Estimated by a model fitted to DFT

With estimated r2SCAN, we obtain for As diffusing interstitially in rutile GeO2 (q=+1) a migration barrier of 0.61 eV.

Calculations on C migration by the interstitial mechanism in ZrO2 (P42/nmc) (tetragonal, charge +2) with ML-r2SCAN yield a migration barrier of 1.16 eV.

With ML-predicted r2SCAN, we obtain for migration of the Ru_C–V_C pair in 3C-SiC (q=-2) a migration barrier of 4.4 eV.

Calculations on migration of the Ge_Zn–V_Zn pair in zinc-blende ZnTe (q=0) with estimated HSE06 yield a migration barrier of 1.79 eV.

With ML-r2SCAN, we obtain for Mn diffusing interstitially in diamond-cubic Ge (q=0) a migration barrier of 0.31 eV.

Calculations on W diffusing interstitially in ordered crystalline InGaZnO4 (q=+2) with ML-estimated r2SCAN yield a migration barrier of 1.39 eV.

With ML-r2SCAN, we obtain for migration of the Te_O–V_O pair in θ-Al2O3 (q=0) a migration barrier of 4.18 eV.

With ML-r2SCAN, we obtain for migration of the W_Zn–V_Zn pair in zinc-blende ZnS (q=+2) a migration barrier of 2 eV.

Calculations on migration of the Cl_O–V_O pair in bixbyite Y2O3 (q=+1) with surrogate HSE06 yield a migration barrier of 2.62 eV.

Calculations on Fe migration by the interstitial mechanism in HfZrO4 (Pc) (ordered ferroelectric, charge +3) with ML-estimated HSE06 yield a migration barrier of 2.57 eV.

Calculations on Bi diffusing interstitially in zinc-blende BAs (q=+3) with ML-predicted r2SCAN yield a migration barrier of 2.34 eV.

With surrogate HSE06, we obtain for S migration by the interstitial mechanism in BeO (P63mc) (wurtzite, charge 0) a migration barrier of 1.57 eV.

Calculations on migration of the Fe_Si–V_Si pair in diamond-cubic Si (q=-2) with surrogate r2SCAN yield a migration barrier of 1.53 eV.

Calculations on migration of the Ga_N–V_N pair in wurtzite AlN (q=+3) with ML-HSE06 yield a migration barrier of 3.73 eV.

Calculations on Pt diffusing interstitially in zinc-blende CdTe (q=+1) with estimated r2SCAN yield a migration barrier of 0.49 eV.

Calculations on P migration by the interstitial mechanism in HfO2 (P21/c) (monoclinic, charge +3) with ML-estimated r2SCAN yield a migration barrier of 2.51 eV.

With ML-r2SCAN, we obtain for migration of the Si_Zn–V_Zn pair in zinc-blende ZnSe (q=-2) a migration barrier of 1.73 eV.

Calculations on Ca diffusing interstitially in orthorhombic YF3 (q=+2) with surrogate r2SCAN yield a migration barrier of 1.58 eV.

With ML-estimated HSE06, we obtain for Nb diffusing interstitially in bixbyite Sc2O3 (q=+5) a migration barrier of 2.44 eV.

Calculations on S diffusing interstitially in rock-salt MgO (q=-2) with ML-estimated HSE06 yield a migration barrier of 1.82 eV.

Calculations on migration of the Fe_Ti–V_Ti pair in anatase TiO2 (q=0) with ML-r2SCAN yield a migration barrier of 2.47 eV.

With estimated r2SCAN, we obtain for Re diffusing interstitially in zinc-blende BN (q=+2) a migration barrier of 2.02 eV.

Calculations on N diffusing interstitially in rutile SnO2 (q=-1) with ML-predicted r2SCAN yield a migration barrier of 1.52 eV.

Calculations on Au diffusing interstitially in zinc-blende GaP (q=-1) with surrogate HSE06 yield a migration barrier of 0.71 eV.

Calculations on Cr diffusing interstitially in zinc-blende GaAs (q=0) with estimated r2SCAN yield a migration barrier of 0.57 eV.

Calculations on Ga diffusing interstitially in bulk 2H-WSe2 (q=+1) with ML-predicted r2SCAN yield a migration barrier of 1.34 eV.

With ML-estimated r2SCAN, we obtain for Pd diffusing interstitially in diamond-cubic C (q=+1) a migration barrier of 2.14 eV.

Calculations on Br diffusing interstitially in rhombohedral LiTaO3 (q=-1) with ML-estimated r2SCAN yield a migration barrier of 1.14 eV.

With ML-r2SCAN, we obtain for Pt migration by the interstitial mechanism in LaAlO3 (R-3c) (rhombohedral, charge +2) a migration barrier of 2.38 eV.

With ML-estimated HSE06, we obtain for Te diffusing interstitially in wurtzite ZnO (q=0) a migration barrier of 0.81 eV.

With ML-predicted r2SCAN, we obtain for Te migration by the interstitial mechanism in La2O3 (P-3m1) (hexagonal, charge 0) a migration barrier of 0.71 eV.

With estimated r2SCAN, we obtain for S migration by the interstitial mechanism in YOF (R-3m) (rhombohedral, charge +2) a migration barrier of 1.41 eV.